Estimates, from a fitted model

Columns: ML-estimated energy gap [electronvolts]; ML-estimated characteristic Debye temperature [K]; ML-estimated formation enthalpy [eV/atom]
TlCd2Cl7: 3.75, 160, -1.14
HfTl$_2$S$_3$: 1.40, 160, -1.11
Gd$_{0.36}$Nd$_{0.64}$GaO$_3$ (No. 62): 4.90, 490, -3.05
Yb$_{0.95}$In$_{0.05}$Te: 1.49, 190, -1.72
Mo$_{0.9}$K$_{0.1}$P$_4$: 0.36, 500, -0.34
Ti$_2$Ag$_2$Ge$_2$S$_{11}$: 1.33, 260, -0.69
Ni(SbS$_3$)$_2$: 1.04, 260, -0.29
Zn$_{0.89}$Cd$_{0.11}$O: 2.92, 400, -1.74